AlH₄NNa₄ in P4/mmm, no. 123 by ML-r2SCAN+rVV10 => effective mass of electrons 0.4 m_0
H₈Na₆Ni in Fm3̄m, no. 225 by ML-r2SCAN => effective mass of electrons 0.6 m_0
AuBrS in P2₁/c, no. 14 by ML-r2SCAN+rVV10 => effective mass of electrons 0.9 m_0
HgSe₇SiZn₄ in R3m, no. 160 by ML-r2SCAN+rVV10 => effective mass of electrons 0.12 m_0